(100) Ba5CoGePt4 surface (space group F-43m)
functional: ML-r2SCAN
E_surf: 0.48 J m-2

aluminum (Al), dilute Ta impurity
functional: ML-r2SCAN
enthalpy of solution from the pure element: -0.74 eV

amorphous SiO2/HfO2 with an oxide layer of 50% Rb and 50% Yb
functional: ML-r2SCAN
remark: a learned potential made the glass; this method failed a lab check; the HfO2 is largely crystalline
threshold voltage shift ΔV_th: -1.212 V

Hf4NbC5 (space group P-4m2), paired Hf-on-Nb and Nb-on-Hf antisites, charge: 0
functional: ML-r2SCAN
site-exchange energy for two neighboring atoms: -0.12 eV

Y4ScAl2 (space group R-3m), (0001) surface
functional: ML-r2SCAN
E_surf: 1.10 J m-2

Bi3Pb gate electrode on amorphous SiO2
functional: ML-r2SCAN
remark: a learned potential made the glass
work of separation W_sep without relaxation: 0.07 J m-2

YPt3Cu6Hf3 (space group P-62m)
functional: ML-LDA
formation energy: -0.59 eV atom⁻¹

interface of AlGaAs (25% Al) with Zn0.3125Cd0.4375Mg0.25S (substrate: GaP(001))
functional: ML-HSE06+SOC
remark: this method failed a lab check
conduction band offset ΔE_c (positive if lower in Al0.25Ga0.75As): -0.43 eV

K2V2Ni4Se5S9 (space group Ama2), vanadium-on-Ni antisite defect
functional: ML-r2SCAN with HSE06 band edges
remark: further charges may be stable
(0/+1) thermodynamic transition level above the valence band edge: 0.99 eV

interface of GaAsP (93.75% P) with GaAs (substrate: Al0.5Ga0.5As(110))
functional: ML-HSE06+SOC
remark: this method failed a lab check
conduction band offset ΔE_c (positive if lower in GaAs0.0625P0.9375): -0.12 eV

Mg5Ta5ZnPdRu6 (space group P21/m)
functional: ML-r2SCAN
formation energy: -0.39 eV atom⁻¹

RbLuBeF6 (space group P21/m)
functional: ML-r2SCAN
effective mass of holes: 15.5 m0

PtSb gate electrode on amorphous ZrO2, interfacial oxygen 7 nm⁻²
functional: ML-r2SCAN
remark: a learned potential made the glass
work of separation W_sep without relaxation: 2.29 J m-2

(001) YZr4N6 surface (space group C2/m)
functional: ML-r2SCAN+rVV10
E_surf: 1.76 J m-2

3C-SiC/amorphous Hf2Ta2O9 interface
functional: ML-r2SCAN with hybrid band edges
remark: a learned potential made the glass; this method failed a lab check
electron injection barrier: 1.72 eV

CdCN2(01-12)/CuCl(110) interface
functional: ML-r2SCAN+rVV10
remark: this method failed a lab check
work per unit area to separate the interface into two free surfaces: 0.52 J m-2